Learned estimates of DFT results for possibly hypothetical materials (not first-principles results):

crystal  space group  theory  result
AgAs<sub>3</sub>O<sub>7</sub>  #59  ML-HSE06, on the structure from r2SCAN+U  electronic dielectric constant 3.44
BiMgScSe4  P4/nnc  ML-HSE06, on the structure from r2SCAN  electronic contribution to the relative permittivity at the HSE06 level 8.6